Within ML-r2SCAN+rVV10 with HSE06 band edges, a CaZrO3(100) [Pnma]/MgB9N(10-11) [R-3m] stack is found to have a barrier height for holes going from CaZrO3 to MgB9N of -2.80 eV.
Within ML-r2SCAN+rVV10 with HSE06 band edges, a MoS2(0001) [R3m]/Ga2O3(100) [C2/m] stack is found to have a barrier height for holes going from MoS2 to Ga2O3 of 2.35 eV.
Within ML-r2SCAN+rVV10 with HSE06 band edges, a CdS(110) [F-43m]/K2S(110) [Fm-3m] stack, fit 2 is found to have a barrier height for holes going from CdS to K2S of 0.10 eV.
Fm-3m LaN(100) on Fm-3m PbTe(100) was studied in ML-r2SCAN+rVV10 with HSE06 band edges, where its barrier height for holes going from LaN to PbTe equals -0.04 eV.
Within ML-r2SCAN+rVV10 with HSE06 band edges, an AlPO4(0001) [P3121]/NiPS3(001) [C2/m] stack is found to have a barrier height for holes going from AlPO4 to NiPS3 of -1.63 eV.
Within ML-r2SCAN+rVV10 with HSE06 band edges, a Zn2SnO4(001) [Imma] [spinel (100)]/AlInAs2(112) [P-4m2] [zincblende (110)] stack is found to have a barrier height for holes going from Zn2SnO4 to AlInAs2 of -2.21 eV.
Within ML-r2SCAN+rVV10 with HSE06 band edges, a SnSe2(0001) [P-3m1]/CuSbS2(001) [Pnma] stack is found to have a barrier height for holes going from SnSe2 to CuSbS2 of -0.41 eV.
Within ML-r2SCAN+rVV10 with HSE06 band edges, an YInO3(10-10) [P63cm]/ZnGeP2(110) [I-42d] stack is found to have a barrier height for holes going from YInO3 to ZnGeP2 of -2.41 eV.
Within ML-r2SCAN+rVV10 with HSE06 band edges, a SnS(100) [Pnma]/CaTa4O11(10-12) [P6322] stack is found to have a barrier height for holes going from SnS to CaTa4O11 of 3.01 eV.
Within ML-r2SCAN+rVV10 with HSE06 band edges, P42/mnm GeO2(110) on Pa-3 RuSe2(100) is found to have a barrier height for holes going from GeO2 to RuSe2 of -2.03 eV.
R-3m Ba3V2O8(0001) on Fd-3m ZnGa2O4(111), fit 2 was studied in ML-r2SCAN+rVV10 with HSE06 band edges, where its barrier height for holes going from Ba3V2O8 to ZnGa2O4 equals -1.19 eV.
Within ML-r2SCAN+rVV10 with HSE06 band edges, Pnma Zr3N4(100) on F-43m AlAs(110) is found to have a barrier height for holes going from Zr3N4 to AlAs of -0.91 eV.
Within ML-r2SCAN+rVV10 with HSE06 band edges, an YVO4(110) [I41/amd]/TlErS2(0001) [R-3m] stack (remark: 4f levels left out) is found to have a barrier height for holes going from YVO4 to TlErS2 of -4.25 eV.
Within ML-r2SCAN+rVV10 with HSE06 band edges, an InP(100) [F-43m]/MoSe2(0001) [P63/mmc] stack is found to have a barrier height for holes going from InP to MoSe2 of 0.51 eV.
a Si3N4(0001) [P63/m]/Sb2S3(100) [Pnma] stack was studied in ML-r2SCAN+rVV10 with HSE06 band edges, where its barrier height for holes going from Si3N4 to Sb2S3 equals -0.25 eV.
Within ML-r2SCAN+rVV10 with HSE06 band edges, I-42d ZnGeAs2(110) on I4/mmm KAgO(101) is found to have a barrier height for holes going from ZnGeAs2 to KAgO of 0.73 eV.
a La2O2S(01-11) [P-3m1]/CdS(10-10) [P63mc] stack was studied in ML-r2SCAN+rVV10 with HSE06 band edges, where its barrier height for holes going from La2O2S to CdS equals -0.28 eV.
Within ML-r2SCAN+rVV10 with HSE06 band edges, P2/c Lu2WO6(101) on F-43m CdS(111)B, fit 3 is found to have a barrier height for holes going from Lu2WO6 to CdS of -2.04 eV.
Within ML-r2SCAN+rVV10 with HSE06 band edges, a LaSeF(10-12) [P63/mmc]/Ag2O(110) [Pn-3m] stack is found to have a barrier height for holes going from LaSeF to Ag2O of 0.04 eV.
Pn-3m SiC2N4(110) on R-3c LaAlO3(01-12) was studied in ML-r2SCAN+rVV10 with HSE06 band edges, where its barrier height for holes going from SiC2N4 to LaAlO3 equals -0.47 eV.
Within ML-r2SCAN+rVV10 with HSE06 band edges, a Mg2Ge(110) [Fm-3m]/MoTe2(0001) [P63/mmc] stack is found to have a barrier height for holes going from Mg2Ge to MoTe2 of 0.90 eV.
P-3m1 SrMg2As2(0001) on C2221 Y3TaO7(110) was studied in ML-r2SCAN+rVV10 with HSE06 band edges, where its barrier height for holes going from SrMg2As2 to Y3TaO7 equals 3.30 eV.
a KLuS2(10-14) [R-3m]/PbSe(110) [Fm-3m] stack was studied in ML-r2SCAN+rVV10 with HSE06 band edges, where its barrier height for holes going from KLuS2 to PbSe equals -1.10 eV.
Within ML-r2SCAN+rVV10 with HSE06 band edges, a Rb2SnCl6(100) [Fm-3m]/Si2N2O(110) [Cmc21] stack is found to have a barrier height for holes going from Rb2SnCl6 to Si2N2O of -0.99 eV.
Fm-3m BaF2(110) on Pa-3 RuTe2(100) was studied in ML-r2SCAN+rVV10 with HSE06 band edges, where its barrier height for holes going from BaF2 to RuTe2 equals -3.20 eV.
Pnma YCrO3(100) on Fm-3m Cs2SnCl6(100) was studied in ML-r2SCAN+rVV10 with HSE06 band edges, where its barrier height for holes going from YCrO3 to Cs2SnCl6 equals 1.73 eV.
Within ML-r2SCAN+rVV10 with HSE06 band edges, a MgSiAs2(100) [I-42d]/La2Zr2O7(110) [Fd-3m] stack, fit 2 is found to have a barrier height for holes going from MgSiAs2 to La2Zr2O7 of 3.05 eV.
a TiS3(001) [P21/m]/ZrSe3(001) [P21/m] stack was studied in ML-r2SCAN+rVV10 with HSE06 band edges, where its barrier height for holes going from TiS3 to ZrSe3 equals -0.09 eV.
Within ML-r2SCAN+rVV10 with HSE06 band edges, a CsPbF3(110) [Pm-3m]/SnO2(100) [P42/mnm] stack is found to have a barrier height for holes going from CsPbF3 to SnO2 of 2.37 eV.
Within ML-r2SCAN+rVV10 with HSE06 band edges, an AlInAs2(112) [P-4m2] [zincblende (110)]/LiC(101) [Immm] stack is found to have a barrier height for holes going from AlInAs2 to LiC of 2.93 eV.
Within ML-r2SCAN+rVV10 with HSE06 band edges, P63/mmc CuScO2(10-10) on P-3m1 HfSe2(0001) is found to have a barrier height for holes going from CuScO2 to HfSe2 of -0.18 eV.
Within ML-r2SCAN+rVV10 with HSE06 band edges, a NaYS2(0001) [R-3m]/NBi(11-20) [R3m] stack is found to have a barrier height for holes going from NaYS2 to NBi of -0.77 eV.